ML-r2SCAN meta-GGA predicts that GaNi4Ti3 in P4/mmm, No. 123 has a spectral reflectance R(λ) at 633 nm of 41.8 %.
ML-r2SCAN meta-GGA predicts that Bi3Ga4Ti3La18 in P4/mmm, No. 123 has a spectral reflectance R(λ) at 633 nm of 58.5 %.
ML-r2SCAN meta-GGA predicts that Y4ZnCuPd2Pt3 in Pmm2 has a spectral reflectance R(λ) at 633 nm of 51.8 %.
ML-r2SCAN meta-GGA gives CrSc4B2S in P-6m2, No. 187 a spectral reflectance R(λ) at 633 nm of 44.2 %.